Estimated by a model fitted to DFT

o-HfO2 [Pca21], nearest-neighbor pair of tungsten substituting for hafnium and strontium replacing a hafnium atom
functional: estimated HSE06
remark: shallow levels aren't counted
thermodynamic charge transition level (0/-1) from the valence band: 3.42 eV